Surrogate-model predictions

ZnO [P63mc], Ti_int^+3, wurtzite; ML-HSE06; migration barrier 1.29 eV